Estimated by a model fitted to DFT

compound	theory	work of separation [J/m²]
NbRh$_{3}$(100) with a CuAl$_{2}$(101) overlayer	estimated r²SCAN+rVV10	4.6
Rb$_{2}$TeCl$_{6}$(110) with a K$_{2}$S(110) overlayer	estimated r²SCAN+rVV10	0.2